Within ML-r2SCAN+rVV10, CuSe₂(101) deposited on HgCdTe₂(100) [zincblende (110)] (remark: this method failed a lab check) is found to have a work of separation of 0.36 J/m².
The Ti–Pd antisite pair in Pd1 Si1 Ti4 (P4/mcc) (charge: 0) was studied in ML-r²SCAN, where its formation energy of a close antisite pair equals 0.84 eV.
Within ML-r²SCAN, Mg2Ge2As2O11 (Pnma) is found to have a hole effective mass of 5.1 m_0.
B1 In1 Te4 Tl2 (P4/nbm) (temperature: 300) was studied in ML-r2SCAN+rVV10, where its r2SCAN-BTE orientationally averaged lattice thermal conductivity at 300 K in the isotopically pure limit equals 0.43 W/mK.
Within ML-r²SCAN, CaHf deposited on a-ZrO₂ (remark: a learned potential made the glass; this method failed a lab check) is found to have an effective work function of the metal on the dielectric of 3.56 eV.
Within ML-r²SCAN, Ce1 La1 Mg1 N3 (P2₁/m) is found to have a hole effective mass of 1.56 m_0.
Mg3GaAu3 (C2/m) was studied in ML-HSE, where its estimated band-gap energy equals 0.00 eV.
Ca₂ZnN₂(001) deposited on rhombohedral Al₂O₃(011̄2) was studied in ML-r2SCAN+rVV10 (remark: this method failed a lab check), where its work of separation equals 1.50 J/m².
Within ML-r2SCAN with HSE06 band edges, Ag vacancy in Ag3PS4 (Pmn21) (in the growth that favours it most) (remark: further charges may be stable) is found to have a formation energy with the Fermi level at midgap of -0.24 eV.
TaRe2C (I4/mmm) was studied in ML-r²SCAN, where its estimated band-gap energy equals 0.00 eV.
Within ML-r2SCAN with HSE06 band edges, the YNi₅/AlN(101̄0) interface (remark: this method failed a lab check) is found to have an n-SBH of 2.91 eV.
Ge1 K1 (P4̄3n) was studied in ML-HSE, where its estimated band-gap energy equals 1.78 eV.
CaSc4BeSe8 (P-4) (temperature: 300) was studied in ML-r2SCAN+rVV10, where its r2SCAN-BTE orientationally averaged lattice thermal conductivity at 300 K in the isotopically pure limit equals 1.61 W/mK.
Within ML-GGA-PBEsol, Cr2 Cu6 Fe3 Zn1 (R3m) is found to have a resistivity ρ at 300 K of 28.0 μΩ-cm.
the NiSb/Ge(001) interface was studied in ML-r2SCAN with HSE06 band edges (remark: this method failed a lab check), where its n-SBH equals 0.63 eV.
Within ML-r2SCAN+rVV10, Ir(111) on Mo2C(101) (ζ-Fe2N structure) (remark: this method failed a lab check) is found to have a work of separation of 4.45 J/m².